A fitted model's guesses for real and hypothetical materials (not simulated directly).

an ML model of a learned potential predicts that AlSeS glass (atomic ratio Al:Se:S = 23:9:68) has a ρ of 2.32 g/cm³.
ML-DFT (r2SCAN) gives the (0001) surface of YMgZn2Ga2 [P-3m1] a specific surface energy of 0.99 J m-2.
ML-r2SCAN+rVV10 predicts that amorphous In52Ti23Nb17Sn8 oxide (remark: a learned potential made the glass) has a tensile modulus of 107 GPa.
ML-DFT (r2SCAN) gives Mo6 P5 Sc2 Se5 Ti2 [P2/m] an elastic shear modulus of 66 GPa.
ML-DFT (r2SCAN) predicts that a neutral vacancy on the Ca sublattice (V_Ca) in C3 Ca1 Pd5 [P2_1/c] (calcium-rich environment) has a formation energy E_f of 3.64 eV.
ML-DFT (r2SCAN) predicts that BeAl2SnN4 [I-4] has a K_0 of 187 GPa.
ML-DFT (r2SCAN) predicts that the (110) surface of Cu2CoTiS4 [I-42m] has a specific surface energy of 0.56 J m-2.
ML-r2SCAN+U+rVV10 gives C4H14N2O10Te2As2 [P-1] an elastic shear modulus of 13.9 GPa.